Rough figures, taken from calculations and perturbed at random

approximate HSE06 run on α-Al2O3, first-neighbour pair formed by C on the O sublattice and the Ti-on-Al substitution (remark: C_O–Ti_Al(+5) may not be converged; C_O–Ti_Al(+4) may not be converged) finished: thermodynamic +5/+4 level above the valence band = 0.96 eV
approximate HSE06 run on 3C-SiC (space group F-43m), vacancy of C next to a vacancy of C finished: transition level above valence band (+4/+3) = 0.57 eV
approximate HSE06 run on HfO2 (space group Pca21), complex of Mg substituting for Hf and Sc substituting for Hf finished: thermodynamic 0/-1 level above the valence band = 0.9 eV